Within ML-r2SCAN+D3, amorphous Sb27Ga4Te55Ge14 (remark: a learned potential made the glass) is found to have an estimated Eg excluding tail states of 1.00 eV.